{"formula": "Pd4Te3As2", "sg": "P-4", "xc": "ML-r2SCAN", "interband ε_2 averaged over 800–2500 nm": 48.4}
{"formula": "Au₂Rh₆Ru", "sg": "Cmmm", "xc": "ML-r2SCAN", "net magnetization [T]": 0.062}
{"formula": "BaAuH", "sg": "P4/nmm", "xc": "ML-r²SCAN shifted to the HSE06 gap", "predicted excess of the optical onset over the energy gap [eV]": 0.576}
{"formula": "C₁₆H₃₈I₂Br₄O₂", "sg": "P1̄", "xc": "ML-r²SCAN + SOC", "E_g (r2SCAN+SOC) [eV]": 3.34}